Machine-learning estimates for possibly hypothetical materials (not simulated directly)

compound & symmetry & method & remark & result \\
\hline
Nb3V2Ga6Mo4 & P4/mbm & ML-r2SCAN & - & electrical resistivity times electron MFP 21.5 ×10⁻¹⁶ Ω m² \\
Sr2Au4InGa3 & P-4m2 & ML-r2SCAN & probably metallic, and in good metals electrons carry most of the heat & minimum lattice thermal conductivity 0.454 W/m-K \\
Cu2Au2Ga & P4/mbm & ML-r2SCAN & - & B/G 4.87 \\
La2V2Si2N & I4/mmm & ML-r2SCAN & - & v_l 5.61 km s⁻¹ \\
SrLi18Ag17Pd2 & P1 & ML-r2SCAN & - & interband part of Im ε(ω) at a photon energy of 5 eV 2.82 \\
Ba3Zn3(TeO6)(PO4)2 & P321 & ML-r2SCAN & - & max. thickness-shear k² 6.0 % \\
Mg2CaUO6 & P21/c & ML-r2SCAN & - & α_e 14.8 Å³ per formula unit \\
film of PtGa2 on Si(110), with Pt segregation & - & ML-r²SCAN with HSE06 band edges & this method failed a lab check & Schottky barrier Φ_p 0.40 eV \\